Estimated by a model fitted to DFT

An I–Sr defect pair (I_O–Sr_La) in rhombohedral perovskite LAO was studied in surrogate HSE06, where its binding energy of the complex (positive means attraction) for neutral defects equals 5.48 eV.